Estimated by a model fitted to DFT

| crystal | theory | remark | result |
|---|---|---|---|
| film of Pd3S(110) [Cmcm] on Re(0001) [P6_3/mmc] | surrogate r2SCAN+rVV10 | - | work of separation (WoS) 3.5 J m⁻² |
| film of Au(111) [Fm-3m] on InF3(10-14) [R-3c] | surrogate r2SCAN+rVV10 | this method failed a lab check: work of separation | work of separation (WoS) 0.7 J m⁻² |
| film of PrSF(001) [P4/nmm] on CeO2(110) [Fm-3m] | surrogate r2SCAN+rVV10 | - | work of separation (WoS) 1 J m⁻² |
| P63mc MoN(10-10) on Pm-3m KMnF3(100) | surrogate r2SCAN+rVV10 | this method failed a lab check: work of separation | work of separation (WoS) 1.8 J m⁻² |
| film of WSi2(001) [I4/mmm] on YZn(100) [Pm-3m] | surrogate r2SCAN+rVV10 | - | work of separation (WoS) 3.8 J m⁻² |
| film of YN(100) [Fm-3m] on RuIn3(101) [P4_2/mnm] | surrogate r2SCAN+rVV10 | - | work of separation (WoS) 1.2 J m⁻² |
| film of Fe(110) [Im-3m] on NaF(100) [Fm-3m] | surrogate r2SCAN+rVV10 | this method failed a lab check: work of separation | work of separation (WoS) 0.4 J m⁻² |
| film of ZrMo2(110) [Fd-3m] on CaF2(110) [Fm-3m] | surrogate r2SCAN+rVV10 | this method failed a lab check: work of separation | work of separation (WoS) 1.2 J m⁻² |
| TiN(001)/Mo-terminated Mo3Si(001) | surrogate r2SCAN+rVV10 | this method has passed no lab check, and failed one on pairs that react | interfacial cleavage energy 2.4 J m⁻² |
| Fm-3m Cs2GeF6(111) on F-43m BP(111)B | surrogate r2SCAN+rVV10 | - | work of separation (WoS) 0.2 J m⁻² |
| film of ThNi2(10-10) [P6/mmm] on InP(110) [F-43m] | surrogate r2SCAN+rVV10 | this method failed a lab check: work of separation | work of separation (WoS) 3.1 J m⁻² |
| film of AlN(11-20) [P6_3mc] on ScPO4(110) [I4_1/amd] | surrogate r2SCAN+rVV10 | - | work of separation (WoS) 1.1 J m⁻² |
| film of TiIr3(100) [Pm-3m] on SnF3(100) [Fm-3m] | surrogate r2SCAN+rVV10 | this method failed a lab check: work of separation | work of separation (WoS) 1.6 J m⁻² |
| film of YRh2(110) [Fd-3m] on Cs2SnCl6(110) [Fm-3m] | surrogate r2SCAN+rVV10 | this method failed a lab check: work of separation | work of separation (WoS) 1.5 J m⁻² |
| TiN(001)/Ti5Si3(10−10) | surrogate r2SCAN+rVV10 | this method has passed no lab check, and failed one on pairs that react | interfacial cleavage energy 1.9 J m⁻² |
| Pnma PtSi(011) on P4/mmm FePd(101) | surrogate r2SCAN+rVV10 | - | work of separation (WoS) 2.9 J m⁻² |
| I-42d CuBS2(101) on I23 Bi12GeO20(100) | surrogate r2SCAN+rVV10 | - | work of separation (WoS) 0.8 J m⁻² |
| film of LuNbO4(010) [C2/c] on ZrO2(110) [Fm-3m] | surrogate r2SCAN+rVV10 | - | work of separation (WoS) 1.1 J m⁻² |
| Fm-3m PbS(110) on P63/m Ba4Ta2O9(0001) | surrogate r2SCAN+rVV10 | - | work of separation (WoS) 0.7 J m⁻² |
| film of Pt3Ge2(100) [Pnma] on Co(110) [Fm-3m] | surrogate r2SCAN+rVV10 | - | work of separation (WoS) 4 J m⁻² |
| film of Fe3Al2Si4(021) [Cmcm] on Fe2B(211) [I4/mcm] | surrogate r2SCAN+rVV10 | - | work of separation (WoS) 4 J m⁻² |
| film of Hf(10-11) [P6_3/mmc] on BiCuS2(001) [Pnma] | surrogate r2SCAN+rVV10 | this method failed a lab check: work of separation | work of separation (WoS) 3.3 J m⁻² |
| film of LaPd3(100) [Pm-3m] on KDyS2(0001) [R-3m] | surrogate r2SCAN+rVV10 | this method failed a lab check: work of separation | work of separation (WoS) 0.5 J m⁻² |
| film of TiSe(10-10) [P6_3/mmc] on LuRh2(110) [Fd-3m] | surrogate r2SCAN+rVV10 | - | work of separation (WoS) 2.6 J m⁻² |